Estimated by a model fitted to DFT

With ML-estimated HSE06, we obtain for the silver-iron pair (Ag<sub>Hf</sub>–Fe<sub>Hf</sub>) in HfO<sub>2</sub> [#29] a binding energy of the complex for (Ag<sub>Hf</sub>–Fe<sub>Hf</sub>)<sup>+2</sup> from Ag<sub>Hf</sub><sup>+1</sup> + Fe<sub>Hf</sub><sup>+1</sup> (> 0 is attractive) of 0.19 eV.
With ML-HSE06, we obtain for the indium-hydrogen pair (In<sub>Al</sub>–H<sub>i</sub>) in corundum (Al<sub>2</sub>O<sub>3</sub>) a binding energy of the complex for Fermi level in the middle of the gap (> 0 is attractive) of 0.15 eV.
With ML-estimated HSE06, we obtain for Na on In's site next to interstitial vanadium (V, which isn't a vacancy) in CuAu-I ordered InGaAs2 [P-4m2] (an ordered alloy) a binding energy of the complex for Fermi level at the valence band maximum (> 0 is attractive) of 1.9 eV.
With surrogate HSE06, we obtain for the tin-lithium pair (Sn<sub>Ce</sub>–Li<sub>i</sub>) in fluorite CeO<sub>2</sub> (remark: shallow levels aren't counted) a charge-state transition level (+1/0) referenced to the VBM of 3.1 eV.
With estimated HSE06, we obtain for interstitial Ga next to interstitial vanadium (V, which isn't a vacancy) in wurtzite GaN [P63mc] a binding energy of the complex for neutral pair from neutral constituents (> 0 is attractive) of 1.84 eV.
Calculations on Mg on Ga's site next to Se on P's site in zinc-blende GaP [F-43m] with surrogate HSE06 yield a binding energy of the complex for (Mg<sub>Ga</sub>–Se<sub>P</sub>)<sup>0</sup> from Mg<sub>Ga</sub><sup>-1</sup> + Se<sub>P</sub><sup>+1</sup> (> 0 is attractive) of 0.67 eV.
With ML-predicted HSE06, we obtain for W on In's site next to a vacancy of O in bixbyite In2O3 [Ia-3] (remark: shallow levels aren't counted) a charge-state transition level (+5/+3) referenced to the VBM of 1.75 eV.
With estimated HSE06, we obtain for the indium-nitrogen pair (In<sub>Zn</sub>–N<sub>i</sub>) in wurtzite ZnO (remark: shallow levels aren't counted) a charge-state transition level (+2/+1) referenced to the VBM of 0.41 eV.
With surrogate HSE06, we obtain for Pd on C's site next to a vacancy of C in 4H-SiC [P63mc] a binding energy of the complex for Fermi level in the middle of the gap (> 0 is attractive) of 2.58 eV.
Calculations on vacancy-assisted diffusion of substitutional manganese on silicon sites in diamond-cubic Si (q = +1) with ML-estimated HSE06 yield a migration barrier of 1.59 eV.
With surrogate HSE06, we obtain for the molybdenum-zirconium pair (Mo<sub>Sn</sub>–Zr<sub>Sn</sub>) in α-SnO [#129] (remark: shallow levels aren't counted) a charge-state transition level (+2/+1) referenced to the VBM of 0.34 eV.
With ML-estimated HSE06, we obtain for a defect pair of a substitutional Mg impurity at the Ga site and a substitutional B impurity at the Zn site in InGaZnO4 [P2/m] (compositionally ordered alloy) (remark: shallow levels aren't counted) a charge-state transition level (+1/0) referenced to the VBM of 0.27 eV.
Calculations on Be on B's site next to S on As's site in cubic BAs [F-43m] with ML-HSE06 yield a binding energy of the complex for Fermi level at the valence band maximum (> 0 is attractive) of 1.16 eV.
With estimated HSE06, we obtain for the potassium-magnesium pair (K<sub>Sc</sub>–Mg<sub>Sc</sub>) in cubic Sc<sub>2</sub>O<sub>3</sub> a binding energy of the complex for (K<sub>Sc</sub>–Mg<sub>Sc</sub>)<sup>-3</sup> from K<sub>Sc</sub><sup>-2</sup> + Mg<sub>Sc</sub><sup>-1</sup> (> 0 is attractive) of -0.21 eV.
With ML-estimated r2SCAN, we obtain for Nb migration by the vacancy mechanism in CdTe [F-43m] (zinc-blende, on Cd's site, paired with a vacancy of Cd, charge -1) a migration barrier of 1.45 eV.
Calculations on the cadmium-sulfur pair (Cd<sub>Si</sub>–S<sub>O</sub>) in low quartz (SiO<sub>2</sub>) with surrogate HSE06 yield a binding energy of the complex for (Cd<sub>Si</sub>–S<sub>O</sub>)<sup>-1</sup> from Cd<sub>Si</sub><sup>-1</sup> + S<sub>O</sub><sup>0</sup> (> 0 is attractive) of 2.29 eV.
Calculations on Zr on Ga's site next to interstitial N in beta-Ga2O3 [C2/m] with estimated HSE06 (remark: shallow levels aren't counted) yield a charge-state transition level (+3/+2) under the CBM of 3.42 eV.
Calculations on Zn on Si's site next to interstitial Na in Si2N2O [Cmc21] with surrogate HSE06 yield a binding energy of the complex for (Zn<sub>Si</sub>–Na<sub>i</sub>)<sup>+1</sup> from Zn<sub>Si</sub><sup>0</sup> + Na<sub>i</sub><sup>+1</sup> (> 0 is attractive) of 0.62 eV.
Calculations on the bismuth-nitrogen pair (Bi<sub>C</sub>–N<sub>C</sub>) in cubic diamond (C) with ML-estimated HSE06 (remark: shallow levels aren't counted) yield a charge-state transition level (+1/0) referenced to the VBM of 2.08 eV.
Calculations on Ge on Ga's site next to P on Ga's site in zinc-blende GaSb [F-43m] with surrogate HSE06 (remark: shallow levels aren't counted) yield a charge-state transition level (+3/+1) referenced to the VBM of 0.16 eV.
Calculations on Li on Hf's site next to Li on Zr's site in HfZrO4 [Pc] (an ordered alloy) with surrogate HSE06 (remark: shallow levels aren't counted) yield a charge-state transition level (0/-1) referenced to the VBM of 1.14 eV.
Calculations on the beryllium-vacancy pair (Be<sub>Si</sub>–V<sub>Si</sub>) in beta-Si<sub>3</sub>N<sub>4</sub> with ML-HSE06 (remark: shallow levels aren't counted) yield a charge-state transition level (-1/-2) referenced to the VBM of 1.68 eV.
With ML-predicted HSE06, we obtain for Cd on Si's site next to interstitial Cr in ZrSiO4 [I41/amd] a binding energy of the complex for (Cd<sub>Si</sub>–Cr<sub>i</sub>)<sup>-1</sup> from Cd<sub>Si</sub><sup>-2</sup> + Cr<sub>i</sub><sup>+1</sup> (> 0 is attractive) of 1.39 eV.
Calculations on the fluorine-magnesium pair (F<sub>O</sub>–Mg<sub>Y</sub>) in C-type Y<sub>2</sub>O<sub>3</sub> with ML-predicted HSE06 (remark: shallow levels aren't counted) yield a charge-state transition level (+1/0) referenced to the VBM of 0.62 eV.